Surrogate-model predictions

## Pd(111)/C-terminated Ti₃AlC(111) interface
ML-r2SCAN+rVV10 results
remark: this method has passed no lab check, and failed one on pairs that react
work of separation: 4.45 J/m²

## MnAs(10-11) (P6₃/mmc)/Mo(110) (Im-3m) junction
ML-r2SCAN+rVV10 results
work of separation: 3.25 J/m²

## Pd₇Se₂(10-1) (P2₁/c)/InPO₄(011) (Cmcm) junction
ML-r2SCAN+rVV10 results
remark: this method failed a lab check: work of separation
work of separation: 1.18 J/m²

## Ti₃B₄(001) (Immm)/Na₃OCl(110) (Pm-3m) junction
ML-r2SCAN+rVV10 results
remark: this method failed a lab check: work of separation
work of separation: 1.18 J/m²

## Sn(101) (I4₁/amd)/Zr₃O(10-11) (R-3c) junction
ML-r2SCAN+rVV10 results
work of separation: 2.7 J/m²

## P63/mmc Hf(0001) on Pm-3m FeNi3(111)
ML-r2SCAN+rVV10 results
work of separation: 4.73 J/m²

## Gd₂Ti₂O₇(110) (Fd-3m)/RbI(110) (Fm-3m) junction
ML-r2SCAN+rVV10 results
work of separation: 0.51 J/m²

## SrTl(110) (Pm-3m)/MoO₂(101) (P4₂/mnm) junction
ML-r2SCAN+rVV10 results
work of separation: 1.69 J/m²

## PdCoO₂(01-12) (R-3m)/RuGa₂(010) (Fddd) junction
ML-r2SCAN+rVV10 results
remark: this method failed a lab check: work of separation
work of separation: 1.98 J/m²

## ZnSnP₂(110) (I-42d)/InS(100) (Pnnm) junction
ML-r2SCAN+rVV10 results
work of separation: 0.57 J/m²

## KLaS₂(10-14) (R-3m)/CdZnTe₂(100) (P-4m2) [zincblende (110)] junction
ML-r2SCAN+rVV10 results
work of separation: 0.45 J/m²

## Imm2 Cu2SnTe3(101) on Pnma ThS2(001)
ML-r2SCAN+rVV10 results
remark: this method failed a lab check: work of separation
work of separation: 0.76 J/m²

## Pm-3m PrMg(100) on Pnma CaH2(011)
ML-r2SCAN+rVV10 results
remark: this method failed a lab check: work of separation
work of separation: 1.12 J/m²

## VN(100) (Fm-3m)/Nb₂C(100) (Pnma) junction
ML-r2SCAN+rVV10 results
work of separation: 2.86 J/m²

## AuZn(100) (Pm-3m)/Cu₂HgSiTe₄(001) (I-42m) junction
ML-r2SCAN+rVV10 results
remark: this method failed a lab check: work of separation
work of separation: 1.22 J/m²

## InGaSb₂(100) (P-4m2) [zincblende (110)]/NaCl(110) (Fm-3m) junction
ML-r2SCAN+rVV10 results
work of separation: 0.23 J/m²

## YAg(110) (Pm-3m)/YNiSb(110) (F-43m) junction
ML-r2SCAN+rVV10 results
remark: this method failed a lab check: work of separation
work of separation: 2.18 J/m²

## SrTl(110) (Pm-3m)/InBi(001) (P4/nmm) junction
ML-r2SCAN+rVV10 results
work of separation: 0.91 J/m²

## CuAu(101) (P4/mmm)/HfN(100) (Fm-3m) junction
ML-r2SCAN+rVV10 results
work of separation: 2.45 J/m²

## P6/mmm YSi2(10-10) on Fm-3m RbI(110)
ML-r2SCAN+rVV10 results
remark: this method failed a lab check: work of separation
work of separation: 0.28 J/m²

## W(100) (Im-3m)/AgBr(100) (Fm-3m) junction
ML-r2SCAN+rVV10 results
remark: this method failed a lab check: work of separation
work of separation: 2 J/m²

## Cu₃Au(111) (Pm-3m)/ScPt(110) (Pm-3m) junction
ML-r2SCAN+rVV10 results
work of separation: 2.9 J/m²

## Pbcn Mo2C(101) on P63/mmc Tl(0001)
ML-r2SCAN+rVV10 results
work of separation: 2.02 J/m²

## NiB(010) (Cmcm)/Fe(111) (Im-3m) junction
ML-r2SCAN+rVV10 results
work of separation: 4.1 J/m²

## W(100) (Pm-3n)/ScSi(001) (Cmcm) junction
ML-r2SCAN+rVV10 results
work of separation: 4.01 J/m²

## SrS(100) (Fm-3m)/RbPrSe₂(10-11) (R-3m) junction
ML-r2SCAN+rVV10 results
work of separation: 0.31 J/m²

## SmSI(0001) (R-3m)/Rb₂O(111) (Fm-3m) junction
ML-r2SCAN+rVV10 results
work of separation: 0.45 J/m²

## Zr(0001)/Sr-terminated SrMoO₃(001) interface
ML-r2SCAN+rVV10 results
remark: this method has passed no lab check, and failed one on pairs that react
work of separation: 1.94 J/m²

## Fm-3m Th(100) on Pm-3m TlCl(110)
ML-r2SCAN+rVV10 results
remark: this method failed a lab check: work of separation
work of separation: 1.12 J/m²

## MnPd(110) (P4/mmm)/CaAgAs(10-10) (P-62m) junction
ML-r2SCAN+rVV10 results
remark: this method failed a lab check: work of separation
work of separation: 2.17 J/m²

## Pm-3n Mo3Si(110) on Fm-3m RbBr(110)
ML-r2SCAN+rVV10 results
remark: this method failed a lab check: work of separation
work of separation: 0.88 J/m²

## Au(100) (Fm-3m)/KI(100) (Fm-3m) junction
ML-r2SCAN+rVV10 results
remark: this method failed a lab check: work of separation
work of separation: 0.49 J/m²